Provenance: each value below was estimated by a machine-learned model emulating the named method, and none was calculated or measured. Some random noise has been added.

The table lists the ML-predicted r²SCAN bulk-to-interface transfer energy (dopant energy at the best interface site minus that in the semiconductor) for Nb at an interstitial site at the interface of Ir2Si on Si (110) (remark: an idealized interface) as -2.5 eV.
According to ML-predicted r²SCAN, the dopant segregation energy (positive if the dopant prefers the semiconductor interior to every interface site) for the N interstitial located at the SiGe (100)/Ir2Si (Co2Si type) boundary (remark: an idealized interface) equals about -2.0 eV.
If you need the best-site segregation energy for Bi on the Si sublattice sitting between the amorphous Y2O3 film and the SiGe (100) surface (remark: an idealized interface; a learned potential made the glass), ML-predicted r²SCAN gives about -1.2 eV.
For the As-on-Si substitution at the amorphous Ho2Si2O7/Si (100) interface (remark: an idealized interface; a learned potential made the glass), the segregation energy (dopant energy at the best interface site minus that inside the semiconductor) expected from ML-predicted r²SCAN is -0.9 eV.
The short answer is that the ML-predicted r²SCAN interfacial segregation energy (energy at the preferred interface site, taking the semiconductor interior as zero) for a single Ni interstitial located at the Si (100)/RuZn3 boundary (remark: an idealized interface) is -1.04 eV.
